These calculated values have been blurred a little, so none is exact.

The approximate r2SCAN unrelaxed work of separation for crystalline MoZrC$_2$ on top of HfO$_2$, with 4.5 O/nm² at the interface (remark: a learned potential made the glass) is 3.8 J/m².
The approximate r²SCAN+rVV10 number for the unrelaxed work of separation of monolayer PtTe2 on Ti2CCl2 is 0.28 J/m².
Approximate r2SCAN unrelaxed work of separation for crystalline Ta$_3$AlN$_4$ on top of HfO$_2$, with 2 O/nm² at the interface (remark: a learned potential made the glass): 3.2 J/m².
[approximate r2SCAN] The unrelaxed work of separation for Ta$_3$Pb on top of SiO$_2$ (remark: a learned potential made the glass) is 0.19 J/m².
For ML PdSe$_2$ in contact with Cu (111) (remark: the sheet didn't stay whole), the unrelaxed work of separation at the approximate r²SCAN+rVV10 level of theory is about 1.81 J/m².
If approximate r2SCAN is used for largely disordered La$_3$Zr on top of HfSiO$_4$ (remark: a learned potential made the glass), the resulting unrelaxed work of separation is 3.42 J/m².
Method: approximate r2SCAN; property: unrelaxed work of separation; structure: crystalline TiWN2 on amorphous HfO2 with 7 O/nm² between them (remark: a learned potential made the glass); value: 4.46 J/m².
When Bi3Tl on amorphous HfO2 (remark: a learned potential made the glass) is treated with approximate r2SCAN, the unrelaxed work of separation is about 0.0 J/m².
For ML arsenene in contact with TiS$_2$, we find the approximate r²SCAN+rVV10 unrelaxed work of separation to be 0.26 J/m².
The unrelaxed work of separation for crystalline HfTaN$_2$ on top of HfO$_2$, with 4.5 O/nm² at the interface (remark: a learned potential made the glass), according to approximate r2SCAN, is 5.28 J/m².
Approximate r²SCAN+rVV10 unrelaxed work of separation for ML BiOI in contact with Ta (100) (remark: the sheet didn't stay whole): 1.6 J/m².
